A fitted model's guesses (not calculations)

Compound, Method, Remark, Electron barrier [eV]
Sm (0001)/CdP2O6 (10-11) (P-31m) interface, ML-r²SCAN+rVV10 with HSE06 band edges, this method failed a lab check; 4f levels left out, 1.18